Machine-learning estimates, not calculations

ML-r²SCAN+rVV10 predicts that a Pt(111) [Fm-3m]/NbSb$_2$(10-1) [C2/m] stack has a work of separation (WoS) of 2.4 J/m^2. ML-r²SCAN+rVV10 gives a BiTi$_8$O$_7$(010) [Cmmm]/ZrIr$_3$(100) [Pm-3m] stack a work of separation (WoS) of 3.8 J/m^2. ML-r²SCAN+rVV10 predicts that AgMg(110) on a Sc-terminated ScB$_2$(0001) substrate (remark: this method has passed no lab check, and failed one on pairs that react) has an interfacial cleavage energy of 2.3 J/m^2. ML-r²SCAN+rVV10 predicts that a MgPd(111) [Pm-3m]/ZnGa$_2$O$_4$(111) [Fd-3m] stack (remark: this method failed a lab check: work of separation) has a work of separation (WoS) of 3 J/m^2. ML-r²SCAN+rVV10 predicts that a Ga$_2$Se$_3$(010) [Cc]/Na$_3$OCl(110) [Pm-3m] stack has a work of separation (WoS) of 0.8 J/m^2. ML-r²SCAN+rVV10 gives a Nb$_3$Si(110) [P4$_2$/n]/V$_2$AlC(0001) [P6$_3$/mmc] stack a work of separation (WoS) of 5.1 J/m^2. ML-r²SCAN+rVV10 predicts that a LaRu$_2$(111) [Fd-3m]/PdSb$_2$(111) [Pa-3] stack has a work of separation (WoS) of 2.7 J/m^2. ML-r²SCAN+rVV10 predicts that a V$_3$Si(100) [Pm-3n]/Li$_2$AgSb(100) [F-43m] stack (remark: this method failed a lab check: work of separation) has a work of separation (WoS) of 2.2 J/m^2. ML-r²SCAN+rVV10 predicts that a ZrN(100) [Fm-3m]/Rb$_2$S(111) [Fm-3m] stack (remark: this method failed a lab check: work of separation) has a work of separation (WoS) of 0.4 J/m^2. ML-r²SCAN+rVV10 predicts that a TaB$_2$(10-11) [P6/mmm]/NbAs(101) [I4$_1$md] stack has a work of separation (WoS) of 2.3 J/m^2. ML-r²SCAN+rVV10 predicts that I4/mcm CuAl2(211) on R-3m PdCoO2(0001) has a work of separation (WoS) of 5.2 J/m^2. ML-r²SCAN+rVV10 gives Fd-3m LaNi2(100) on R3m MoS2(0001) (remark: this method failed a lab check: work of separation) a work of separation (WoS) of 1.4 J/m^2. ML-r²SCAN+rVV10 predicts that I41/amd Sn(100) on P42/mnm RuO2(101) has a work of separation (WoS) of 1.3 J/m^2. ML-r²SCAN+rVV10 predicts that Ba(110) on a B-terminated HfB$_2$(0001) substrate (remark: this method has passed no lab check, and failed one on pairs that react) has an interfacial cleavage energy of 3.1 J/m^2. ML-r²SCAN+rVV10 predicts that Pm-3n Mo3Ge(100) on P63/mmc Ti(0001) has a work of separation (WoS) of 5 J/m^2. ML-r²SCAN+rVV10 gives a Pt$_6$Si$_5$(001) [P2$_1$/m]/Cu$_2$GeTe$_3$(101) [Imm2] stack a work of separation (WoS) of 1.8 J/m^2.